These calculated values have been blurred a little, so none is exact

| Crystal | Space group | System | Method | Result |
|---|---|---|---|---|
| tetragonal GeO2 | - | vacancy–Sb complex (V_Ge–Sb_Ge) | approximate HSE06 hybrid DFT | triple acceptor level (3−/2−) above Ev 1.65 eV |
| hexagonal La2O3 | P-3m1 | oxygen divacancy (V_O–V_O) | approximate HSE06 hybrid DFT | double donor level (+/2+) above Ev 4.03 eV |
| BN | F-43m | C on N's site next to Si on B's site | approximate HSE06 hybrid DFT | donor level (0/+) above Ev -0.24 eV |
| InGaZnO4 | P2/m | O–Mg complex (O_i–Mg_Zn), an ordered alloy | approximate HSE06 hybrid DFT | double donor level (+/2+) above Ev 0.53 eV |